Surrogate-model predictions

crystal	method	work of separation W_sep [J m⁻²]
β-Ta2N(0001) deposited on hexagonal Pt2B(0001)	ML-predicted r²SCAN+rVV10	6